Surrogate-model predictions

Within estimated HSE06, Si on C's site next to interstitial Cr in 4H-SiC [P63mc] is found to have a binding energy associated with Si_C(0) + Cr_i(0) → Si_C–Cr_i(0) of 0.6 eV.
Interstitial K next to interstitial O in α-quartz SiO2 was studied in ML-predicted HSE06, where its binding energy (positive if they attract) (between neutral defects) equals 5.04 eV.
The nearest-neighbour pair of In substituting for Be and an empty O lattice site in wurtzite BeO was studied in surrogate HSE06, where its energy released by the reaction In_Be(-1) + v_O(-1) → In_Be–v_O(-2) equals 4.58 eV.
Within surrogate HSE06, a nearest-neighbor pair of interstitial O and a Ni_In substitution in bixbyite In2O3 [Ia-3] is found to have a neutral complex dissociation energy of 0.95 eV.
A complex of P replacing a Si atom and Ti on the Si site in silicon was studied in ML-estimated HSE06, where its binding energy for E_F pinned at the conduction band's bottom equals 0.31 eV.
A single Fe interstitial and Hf on the Zr sublattice side by side in monoclinic ZrO2 was studied in surrogate HSE06, where its binding energy of the neutral pair equals 0.04 eV.
The C_i-F_i complex in litharge-type SnO was studied in surrogate HSE06, where its binding energy of the +1 complex equals 1.08 eV.
Within estimated HSE06, C on Ge's site next to W on Ge's site in rutile GeO2 is found to have a binding energy (positive if they attract) (C_Ge(0) + W_Ge(+2) → C_Ge–W_Ge(+2)) of 0.77 eV.
Within ML-predicted HSE06, a nearest-neighbor pair of a N interstitial and Al substituting for Hf in monoclinic HfO2 [P21/c] is found to have a binding energy (attraction positive) for Al_Hf(+1) + N_i(+3) → Al_Hf–N_i(+4) of 2.31 eV.
B occupying one In site and substitutional Zr on the In site on neighbouring sites in zinc-blende InP was studied in ML-estimated HSE06, where its binding energy evaluated at the valence band's top equals -0.02 eV.
Within surrogate HSE06, the Cu_Ga-W_Ga pair in zinc-blende GaAs is found to have a binding energy (positive if they attract) (between neutral defects) of 1.79 eV.
Within surrogate HSE06, the La-on-Zr substitution immediately neighbouring the Zn_Zr substitutional defect in HfZrO4 [Pc] (an ordered alloy) is found to have a pair binding energy at total charge -3 of -0.03 eV.
Within ML-HSE06 hybrid DFT, the complex formed by a vanadium interstitial and Ga-site Ge in β-gallia [C2/m, No. 12] is found to have a binding energy for neutral defects (> 0 is attractive) of 0.07 eV.
The Na_Ga-N_i complex in wurtzite GaN was studied in ML-HSE06, where its binding energy (positive if they attract) (Na_Ga(0) + N_i(+1) → Na_Ga–N_i(+1)) equals 2.88 eV.
A nearest-neighbor pair of a Sn atom occupying a Si site and Ga at a Hf site in zircon-type HfSiO4 was studied in estimated HSE06, where its fixed-charge binding energy (q = +1) equals 0.58 eV.
The nearest-neighbour pair of Fe at an interstitial site and interstitial H in α-Al2O3 was studied in estimated HSE06, where its binding energy of the complex formed via Fe_i(+1) + H_i(+1) → Fe_i–H_i(+2) equals -0.16 eV.
Within ML-predicted HSE06, Ti at a site normally held by Si immediately neighbouring Si on the O sublattice in Si2N2O [Cmc21] is found to have a binding energy (positive if they attract) (Fermi level at mid-gap) of 0.62 eV.
Within ML-estimated HSE06, the H_i defect and one K atom in place of a host Al atom on neighbouring sites in wurtzite AlN [P63mc] is found to have a complex binding energy, K_Al(-2) + H_i(-1) → K_Al–H_i(-3) of -0.67 eV.
Within ML-predicted HSE06, In in place of one Mo atom next to a F atom at an interstitial site in bulk 2H-MoS2 is found to have an association energy for In_Mo(-1) + F_i(-1) + h⁺ → In_Mo–F_i(-1) of 0.12 eV.
A complex of S at a P site and a Ta_Ga substitution in zinc-blende GaP was studied in ML-estimated HSE06, where its binding energy for S_P(+1) + Ta_Ga(-1) → S_P–Ta_Ga(0) equals 0.84 eV.
Substitutional Zr on the Zn site directly beside the H_i defect in wurtzite ZnO [P63mc] was studied in ML-predicted HSE06, where its binding energy associated with Zr_Zn(+2) + H_i(+1) + 2 e⁻ → Zr_Zn–H_i(+1) equals -0.37 eV.
Within surrogate HSE06, the Fe_i-Na_i complex in Cu2O [Pn-3m] is found to have a complex binding energy with E_F at the valence band's top of -0.87 eV.
The 1NN complex of substitutional K on the Y site with interstitial Li in bixbyite Y2O3 was studied in ML-estimated HSE06, where its energy released by the reaction K_Y(0) + Li_i(+1) → K_Y–Li_i(+1) equals 0.34 eV.
The S_O-Ti_La pair in hexagonal La2O3 was studied in surrogate HSE06, where its binding energy, neutral complex from neutral partners equals 0.8 eV.